{"compound": "Pb3GeTe3S", "space_group": "R3m", "system": "temperature: 300", "method": "ML-r²SCAN+rVV10", "directionally averaged lattice thermal conductivity κl at 300 K for a monoisotopic composition (Peierls–Boltzmann equation, r2SCAN) [W m⁻¹ K⁻¹]": 0.95}
{"compound": "calcium gallium oxide (CaGa2O4)", "space_group": "P2_1/c", "system": "C on the O site", "method": "ML-HSE06", "remark": "further charges may be stable", "charge-state transition level (0/-) referenced to the VBM [eV]": 3.75}